P5Pt3W2 has an ML-estimated Debye temperature of approximately 300 kelvin. CuSe0.3S0.7 has an ML-estimated Debye temperature of approximately 270 kelvin. Ir2PbC2 (iridium lead carbide) has an ML-estimated Debye temperature of approximately 210 kelvin. NaMgVHP2O9 has an ML-estimated Debye temperature of approximately 670 kelvin. GdV6Ge6 (gadolinium vanadium germanide) has an ML-estimated Debye temperature of approximately 420 kelvin. scandium bismuthide (ScBi) has an ML-estimated Debye temperature of approximately 230 kelvin. intermetallic ZrSnPt2 has an ML-estimated Debye temperature of approximately 160 kelvin. Sc2Ge0.25Si0.75 has an ML-estimated Debye temperature of approximately 820 kelvin.